Predictions of a model fitted to DFT for materials that may not exist:

ML-r2SCAN+rVV10 with HSE06 band edges run on tetragonal iron platinum (101)/orthorhombic dicalcium stannide (100) (remark: this method failed a lab check) finished: n-type barrier height = 0.18 eV
ML-r2SCAN+rVV10 with HSE06 band edges run on orthorhombic Hf₃AlN(001)/rhombohedral Ge₄As₂Te₇(0001) (remark: this method failed a lab check) finished: n-type barrier height = 0.07 eV
ML-r2SCAN+rVV10 with HSE06 band edges run on L12 VRh₃(100)/zircon-type hafnium silicate (101) (remark: this method failed a lab check) finished: n-type barrier height = 3.11 eV
ML-r2SCAN+rVV10 with HSE06 band edges run on monoclinic zirconium tritelluride (10-1)/orthorhombic scandium(III) sulfide (001) (remark: this method failed a lab check) finished: n-type barrier height = 0.67 eV
ML-r2SCAN+rVV10 with HSE06 band edges run on monoclinic Pt₅Se₄(001)/chalcopyrite silver aluminum telluride (103), coincidence cell 4 (remark: this method failed a lab check) finished: n-type barrier height = 1.42 eV
ML-r2SCAN+rVV10 with HSE06 band edges run on cubic ZrRu(110)/monoclinic neodymium phosphate (010) (remark: this method failed a lab check; 4f levels left out) finished: n-type barrier height = 2.61 eV
ML-r2SCAN+rVV10 with HSE06 band edges run on D03 triiron silicide (110)/orthorhombic AlGaN₂(010) [wurtzite (10-10)], coincidence cell 3 (remark: this method failed a lab check) finished: n-type barrier height = 1.98 eV
ML-r2SCAN+rVV10 with HSE06 band edges run on hexagonal holmium(0001)/Li₂SiN₂(101) [I4/mmm] (remark: this method failed a lab check; 4f levels left out) finished: n-type barrier height = 1.55 eV
ML-r2SCAN+rVV10 with HSE06 band edges run on cubic Ni₃Ge(110)/rhombohedral IGZO(11-20) (remark: this method failed a lab check) finished: n-type barrier height = 0.30 eV
ML-r2SCAN+rVV10 with HSE06 band edges run on rhombohedral bismuth(0001)/cubic indium antimonide (111)A (remark: this method failed a lab check) finished: n-type barrier height = 0.03 eV
ML-r2SCAN+rVV10 with HSE06 band edges run on cubic nickel monoaluminide (111)/orthorhombic SrN₆(001) (remark: this method failed a lab check) finished: n-type barrier height = 1.80 eV
ML-r2SCAN+rVV10 with HSE06 band edges run on hexagonal YCu₅(0001)/tetragonal barium titanate (110) (remark: this method failed a lab check) finished: n-type barrier height = 0.02 eV
ML-r2SCAN+rVV10 with HSE06 band edges run on fcc copper(100)/rhombohedral RbTmO₂(0001), coincidence cell 3 (remark: this method failed a lab check; 4f levels left out) finished: n-type barrier height = 4.41 eV
ML-r2SCAN+rVV10 with HSE06 band edges run on CuAu-type NbIr(101)/orthorhombic calcium stannate (010) (remark: this method failed a lab check) finished: n-type barrier height = 0.67 eV
ML-r2SCAN+rVV10 with HSE06 band edges run on I4/mmm WSi2(001) on R-3 Ba2BiSbO6(10-11) (remark: this method failed a lab check) finished: n-type barrier height = 1.07 eV
ML-r2SCAN+rVV10 with HSE06 band edges run on hexagonal SrAg₅(10-10)/tetragonal HgCdTe₂(001) [zincblende (100)] (remark: this method failed a lab check) finished: n-type barrier height = -0.30 eV
ML-r2SCAN+rVV10 with HSE06 band edges run on α-Co₂Si(001)/polar orthorhombic zirconia(100) (remark: this method failed a lab check) finished: n-type barrier height = 1.46 eV
ML-r2SCAN+rVV10 with HSE06 band edges run on orthorhombic nickel monosilicide (001)/trigonal CaMg₂Sb₂(10-11) (remark: this method failed a lab check) finished: n-type barrier height = 0.65 eV
ML-r2SCAN+rVV10 with HSE06 band edges run on tetragonal niobium arsenide (001)/tetragonal Th₂N₂Te(102) (remark: this method failed a lab check) finished: n-type barrier height = 0.72 eV
ML-r2SCAN+rVV10 with HSE06 band edges run on rhombohedral trinickel diselenide (10-11)/titanium dioxide (112) [I4₁/amd] (remark: this method failed a lab check) finished: n-type barrier height = 0.24 eV
ML-r2SCAN+rVV10 with HSE06 band edges run on CuAu-I-type platinum manganese (101)/monoclinic yttrium disilicate (110) (remark: this method failed a lab check) finished: n-type barrier height = 2.47 eV
ML-r2SCAN+rVV10 with HSE06 band edges run on CsCl-type TiTc(100)/orthorhombic AlGaN₂(010) [wurtzite (10-10)], coincidence cell 3 (remark: this method failed a lab check) finished: n-type barrier height = 1.81 eV
ML-r2SCAN+rVV10 with HSE06 band edges run on hexagonal titanium diboride (0001)/orthorhombic SrSi₆N₈(010) (remark: this method failed a lab check) finished: n-type barrier height = 1.93 eV
ML-r2SCAN+rVV10 with HSE06 band edges run on Fm-3m Al(100) on Cm InGa3N4(010) [wurtzite (11-20)] (remark: this method failed a lab check) finished: n-type barrier height = 0.07 eV